Surrogate-model predictions

crystal  space group  case  functional  remark  result
AlN  -  defect pair of substitutional B on the Al site and substitutional Na on the Al site  estimated HSE  shallow levels aren't counted  (2-/-) level's depth below the conduction band minimum 3.48 eV
C  Fd3̄m  defect pair of Zn on a lattice site and interstitial Na  ML-predicted HSE  shallow levels aren't counted  (-/0) level's depth below the conduction band minimum 3.35 eV
GaN  -  defect pair of interstitial N and interstitial Na  ML-estimated HSE  shallow levels aren't counted  (+/2+) level's depth below the conduction band minimum 2.02 eV
anatase TiO₂  I4₁/amd  defect pair of substitutional C on the Ti site and substitutional Zn on the Ti site  ML-HSE  shallow levels aren't counted  (2-/0) level's depth below the conduction band minimum 2.34 eV